Surrogate-model predictions

hexagonal NiSb(10-11) on a bcc Na(110) substrate / ML-predicted r2SCAN+rVV10 / interface separation energy 1.37 J/m^2
tetragonal W2B(101) on a monoclinic TaSb2(001) substrate / ML-predicted r2SCAN+rVV10 / interface separation energy 4.11 J/m^2